{"compound": "MoOF₄", "space_group": "I4", "method": "ML-hybrid DFT (HSE06)", "optical dielectric constant": 2.43}
{"compound": "Ca2Mg(BO3)2", "space_group": "R-3m", "method": "ML-hybrid DFT (HSE06)", "optical dielectric constant": 2.91}
{"compound": "Mg₃HgSi₃As₆Se", "space_group": "Pnna", "method": "ML-r²SCANh", "optical dielectric constant": 8.3}
{"compound": "Na2LuSi7N11", "space_group": "P-1", "method": "ML-DFT (r2SCAN)", "high-frequency dielectric constant ε∞ (r2SCAN)": 4.12}
{"compound": "Ce3MnAlS7", "space_group": "P63", "method": "ML-r²SCAN and HSE06", "optical dielectric constant": 5.91}
{"compound": "RhNb₈Mo₃O₃₂", "space_group": "P1", "method": "ML-hybrid DFT (HSE06)", "optical dielectric constant": 5.17}
{"compound": "C₁₇H₂₀O₂", "space_group": "P-1", "method": "ML-DFT (r2SCAN)", "high-frequency dielectric constant ε∞ (r2SCAN)": 2.77}
{"compound": "CaSr₃Sb₄S₈F₄", "space_group": "P1", "method": "ML-DFT (r2SCAN)", "high-frequency dielectric constant ε∞ (r2SCAN)": 6.54}
{"compound": "BaSrTa₂O₇", "space_group": "Immm", "method": "ML-DFT (r2SCAN)", "optical dielectric constant": 4.29}
{"compound": "MgZn₂Pd₃Pt₆Se₇O₁₄", "space_group": "C2/m", "method": "ML-r²SCAN+U and HSE06", "optical dielectric constant": 7.92}
{"compound": "Rb₂RuNOF₅", "space_group": "I4mm", "method": "ML-r²SCAN+U and HSE06", "optical dielectric constant": 2.26}
{"compound": "anosovite-type Ta₃N₅", "method": "ML-hybrid DFT (HSE06)", "optical dielectric constant": 8.5}
{"compound": "Na₉Sr₁₂Nb₃Ir₅O₃₉", "space_group": "P-1", "method": "ML-DFT (r2SCAN)", "high-frequency dielectric constant ε∞ (r2SCAN)": 5.69}
{"compound": "K₂Al₄SnTe₈", "space_group": "C2", "method": "ML-r²SCAN and r²SCAN+rVV10", "optical dielectric constant": 6.56}
{"compound": "SiTe3", "space_group": "P41", "method": "ML-r²SCAN and r²SCAN+rVV10", "optical dielectric constant": 10.9}
{"compound": "KTa₃O₈", "space_group": "R-3m", "method": "ML-hybrid DFT (HSE06)", "optical dielectric constant": 3.75}
{"compound": "Ra₃Hf₇Se₈O₃₄", "space_group": "I4/m", "method": "ML-DFT (r2SCAN)", "optical dielectric constant": 3.61}
{"compound": "K₂Na₄Li₃P₃O₁₂", "space_group": "Pmn2₁", "method": "ML-DFT (r2SCAN)", "optical dielectric constant": 2.35}
{"compound": "Ca₄Nb₆S₁₉", "space_group": "I23", "method": "ML-DFT (r2SCAN)", "optical dielectric constant": 9.0}
{"compound": "Tl₂SnF₄", "space_group": "P2₁/m", "method": "ML-hybrid DFT (HSE06)", "optical dielectric constant": 3.66}
{"compound": "Sr2GaAlS5", "space_group": "Cmc21", "method": "ML-DFT (r2SCAN)", "optical dielectric constant": 5.11}
{"compound": "CsMgH₃", "space_group": "R-3m", "method": "ML-DFT (r2SCAN)", "high-frequency dielectric constant ε∞ (r2SCAN)": 3.35}
{"compound": "Cd₄SeS₃", "space_group": "P1", "method": "ML-DFT (r2SCAN)", "high-frequency dielectric constant ε∞ (r2SCAN)": 5.72}
{"compound": "Ca₂NiMoO₆", "space_group": "Fm-3m", "method": "ML-hybrid DFT (HSE06)", "optical dielectric constant": 4.83}